Al2Pt4AgO3 (Pm, No. 6) / ML-DFT-r2SCAN / plasma frequency 4.02 eV
Ta2Ru3Si3 (141) (Ibam, No. 72) / ML-DFT-r2SCAN / work function 4.56 eV
Sr2LaSi4 (Immm, No. 71) / ML-DFT-r2SCAN / bulk modulus 61 GPa
Mg2ZnTeS2 (Cmc21, No. 36), Al incorporated on the Mg sublattice / ML-DFT-HSE06 (remark: further charges may be stable) / transition level above valence band (+1/0) 3.26 eV